Estimates, from a fitted model

Quick answer: Sr2RbCl5 has a room-temperature ML-estimated atomic volume of 31 Å³ per atom.
Quick answer: LuSO4 (space group I41/amd) has a room-temperature ML-estimated a-axis lattice constant of 4.45 angstroms.